Estimated by a model fitted to DFT

crystal	method	remark	W_sep [J/m²]
CsCl-type HoMg(100) covered by orthorhombic PtSi(100)	ML-r2SCAN+rVV10	-	3.84
I-4 Ti3Ge(101) on Fm-3m Ni(100)	ML-r2SCAN+rVV10	-	4.51
monoclinic Li3TaO4(001) covered by chalcopyrite MgGeAs2(001)	ML-r2SCAN+rVV10	-	0.67
half-Heusler ZrCoBi(100) covered by tetragonal MgF2(110)	ML-r2SCAN+rVV10	-	0.58
Fm-3m Pd(110) on P63/mcm Hf5Si3(10-10)	ML-r2SCAN+rVV10	-	5.41
zircon-type ZrSiO4(100) covered by orthorhombic Ca2SnO4(010)	ML-r2SCAN+rVV10	-	2.4
cubic NbO(100) covered by CrSi2-type NbGe2(0001)	ML-r2SCAN+rVV10	-	3.7
cubic CaO(100) covered by cubic FeS2(100)	ML-r2SCAN+rVV10	-	0.56
tetragonal Ba2ZrO4(001) covered by 4H-CdBr2(0001) [4H polytype]	ML-r2SCAN+rVV10	-	0.27
cubic HoTl(110) covered by orthorhombic BaPd(010)	ML-r2SCAN+rVV10	-	1.21
hexagonal ZnS(10-10) covered by NiAs-type RhTe(10-10)	ML-r2SCAN+rVV10	this method failed a lab check: work of separation	0.39
double perovskite Ca3WO6(010) covered by hexagonal WC(10-11)	ML-r2SCAN+rVV10	this method failed a lab check: work of separation	2.1
cubic TmMg(100) covered by hexagonal Nb3Te4(10-10)	ML-r2SCAN+rVV10	-	2.19
CrB-type TaB(111) covered by trigonal SiTe2(01-11)	ML-r2SCAN+rVV10	-	2.33
B1 LiF(100) covered by trigonal Nd2O2Se(01-11)	ML-r2SCAN+rVV10	-	0.58
orthorhombic Pt3Ge2(101) covered by cubic TbHg(100)	ML-r2SCAN+rVV10	-	3.51
CaCu5-type YCo5(10-10) covered by Mn5Si3-type Ti5Si3(10-10)	ML-r2SCAN+rVV10	-	4.91
orthorhombic Bi2SiO5(100) covered by tetragonal BaMoO4(001)	ML-r2SCAN+rVV10	-	0.9
hexagonal Ru2B3(10-10) covered by cubic MgPd(110)	ML-r2SCAN+rVV10	-	3.19
cubic SrS(100) covered by orthorhombic GaO2H(100)	ML-r2SCAN+rVV10	-	0.56
orthorhombic GeS(100) covered by β-BeO2H2(001)	ML-r2SCAN+rVV10	-	0.33
cubic GaP(110) covered by cubic Fe(111)	ML-r2SCAN+rVV10	this method failed a lab check: work of separation	2.73
Im-3m Fe(100) on P63/mmc Pt2Si3(0001)	ML-r2SCAN+rVV10	-	3.94
interface between Fe(110) and MnP-structured PdSi(111)	ML-r2SCAN+rVV10	this method has passed no lab check, and failed one on pairs that react	3.7